# Estimates from a network trained on simulations (not first-principles results)

1. crystalline TaC on amorphous HfSiO4: ML-r2SCAN meta-GGA (remark: a learned potential made the glass; this method failed a lab check) effective work function of the metal on the dielectric 4.2 eV
2. amorphous Hf20.5Sc8.7Zr5.6O65.2: ML-r2SCAN+rVV10 (remark: a learned potential made the glass) formation energy per atom -3.7 eV per atom
3. Ga3N2O2F11 (#2), (0 0 1) surface plane: ML-r2SCAN+rVV10 IP 8.1 eV
4. Hf3Ta3Bi2 (#155): ML-r2SCAN meta-GGA estimated band gap 0.0 eV
5. Nb2Ru3Pt8Rh7 (#131): ML-r2SCAN meta-GGA shear modulus of elasticity 138 GPa
6. LiAgPdF5 (#15): ML-r2SCAN meta-GGA estimated band gap 0.7 eV
7. Hg4TeSe3 (P-43m), Hg migration by the interstitial mechanism, charge: 2, path: the easiest: ML-r2SCAN+rVV10 on a learned potential's paths migration energy 0.4 eV
8. V2CGe (#194), neutral C vacancy, C-rich: ML-r2SCAN meta-GGA E_f 1.8 eV
9. Li3Mn4V2Sn3Ir3 (#62): ML-r2SCAN meta-GGA estimated band gap 0.0 eV
10. amorphous Hf20.9Al12.1Ba4.9O56.5N5.6: ML-r2SCAN+rVV10 (remark: a learned potential made the glass) formation energy per atom -3.3 eV per atom
11. BePtSe3 (#62): ML-r2SCAN+rVV10 ΔEf -0.5 eV per atom
12. V10Pt6C (#162): ML-r2SCAN meta-GGA ΔEf -0.6 eV per atom
13. La6Pb3N2 (#139): ML-r2SCAN meta-GGA shear modulus of elasticity 28 GPa
14. β-Ga2O3/β-AlGaO3 interface, coherently strained to (001)-oriented β-Al1.25In0.5Ga0.25O3: an ML model of a dielectric-dependent hybrid + SOC (remark: this method failed a lab check) conduction band step from the first layer to the second layer 0.9 eV
15. PrZnGe2 (#63): ML-r2SCAN meta-GGA (remark: 4f levels left out) estimated band gap 0.0 eV
16. FeHf(BO3)2 (#2): ML-r2SCAN+U bulk modulus B 159 GPa
17. AgMg(110) on WO2(111) (tugarinovite structure): ML-r2SCAN+rVV10 (remark: this method failed a lab check) interfacial work of separation 1.6 J m-2
18. indium monoselenide (#194), Ge-on-Se substitution: an ML model of the study of a defect (r2SCAN+rVV10, against HSE06's band edges) (remark: further charges may be stable) E_form (mid-gap Fermi level, growth conditions favoring the defect) 1.8 eV
19. Pb2Cu(PO4)2 (#12): ML-r2SCAN meta-GGA high-frequency dielectric constant 3.7
20. Na6Fe7Ag3F32 (#8): ML-r2SCAN+U average electron effective mass 9 m₀
21. Ca3Ge2O7 (#36): ML-r2SCAN meta-GGA mean κ_lat at 300 K with no phonon–isotope scattering (r2SCAN phonon BTE) 5 W m⁻¹ K⁻¹
22. Sn(PO4)I (#62): ML-HSE06 hybrid DFT high-frequency dielectric constant 3.3
23. ordered Cs0.5Li0.5BaP (#7): ML-r2SCAN meta-GGA bulk modulus B 25 GPa
24. La4Rh3/3C-SiC(110) contact: ML-r2SCAN with HSE06 band edges (remark: this method failed a lab check) electron barrier height 0.6 eV